Neural-network predictions for known or invented materials

* CaSiO₃ (space group C2/c), Hᵢ: an ML model of the study of a defect (r2SCAN, against HSE06's band edges) (remark: further charges may be stable) energy of formation of the defect with the Fermi energy at the gap centre, in the growth limit that favours it 1.1 eV
* Ca₂SrO₃ (space group Immm): ML-r2SCAN meta-GGA shear modulus G 69 GPa